Machine-learning estimates, not calculations

surrogate r2SCAN+rVV10 predicts that a Ca4Sb2O(001) [I4/mmm]/NiSi3P4(100) [I-42m] stack has a W_sep of 0.63 J/m^2. surrogate r2SCAN+rVV10 gives a Tc(0001) [P63/mmc]/MoP(10-11) [P-6m2] stack a W_sep of 4.45 J/m^2. surrogate r2SCAN+rVV10 predicts that a ZrN(100) [Fm-3m]/PtSn2(111) [Fm-3m] stack has a W_sep of 1.35 J/m^2. surrogate r2SCAN+rVV10 gives a ZnO(0001)B [P63mc]/Si(111) [Fd-3m] stack a W_sep of 2.48 J/m^2. surrogate r2SCAN+rVV10 predicts that a WSi2(001) [I4/mmm]/Fe2B(211) [I4/mcm] stack has a W_sep of 4.04 J/m^2. surrogate r2SCAN+rVV10 predicts that a Lu(10-10) [P63/mmc]/HfGeO4(001) [I41/a] stack (remark: this method failed a lab check: work of separation) has a W_sep of 3.57 J/m^2. surrogate r2SCAN+rVV10 predicts that Pm-3m Pd3Sn(110) on P63/mmc K3P(10-10) (remark: this method failed a lab check: work of separation) has a W_sep of 1.28 J/m^2. surrogate r2SCAN+rVV10 gives a PtCoO2(11-20) [R-3m]/SrZn2As2(10-11) [P-3m1] stack (remark: this method failed a lab check: work of separation) a W_sep of 1.64 J/m^2.